Estimates, from a fitted model

# ML-estimated static dielectric constant; ML-estimated bulk modulus B [gigapascals]; ML-estimated band gap energy [eV]; ML-estimated Debye temperature [K]
Ti₃Bi₂O₉, 87, 120, 3.0, 420
Cs2Pb2O3, 14.7, 21.6, 2.5, 149
Ca₆TeO₈, 11.6, 97, 4.1, 489
P21/c YV4HO12, 10.7, 70, 2.7, 400
EuIF, 8.9, 35.0, 3.1, 179
YMg2TaO6, 17.1, 160, 4.9, 531
BaMn₄Cu₃O₁₂, 19.0, 180, 0.9, 528
Pr₂MnMgO₆, 20.5, 157, 2.3, 475
La₂GeC₂O₉, 11.1, 101, 5.8, 410
CsHoNb₂O₇, 46.5, 87, 3.7, 356
Sr3CaNb2O9, 32.8, 124, 3.9, 464
NaEuP₂H₂CO₇, 6.9, 51, 3.3, 382
Al0.95In0.05N, 9.5, 202, 5.4, 879
Ba₃MgNb₂Te₉, 22.6, 33.9, 0.52, 167
Bi₀.₂Y₀.₈VTe₄, 20.0, 34.8, 0.17, 170
BaHf(GeO₃)₃, 9.3, 100, 5.2, 393